Estimates, from a fitted model

ML-estimated Debye temperature [kelvins]
orthorhombic Ni<sub>5</sub>Ga<sub>2</sub>P (Pbam) | 370
InRh<sub>2</sub>Sc<sub>2</sub> | 290
Lu<sub>2</sub>TlSb<sub>2</sub> | 180
Nb2FeNiSb2 | 330
EuNi<sub>4</sub> | 310
P<sub>0.99</sub>Ge<sub>0.01</sub>Rh<sub>2</sub> | 390
Li<sub>2</sub>OSb<sub>2</sub>Ti<sub>2</sub> | 250
CaSmCoBO5 | 460